Li4Zn3Cu3O8 (P1) was studied in ML-r2SCAN+U, where its predicted change in band gap per unit volumetric strain equals 0.12 eV.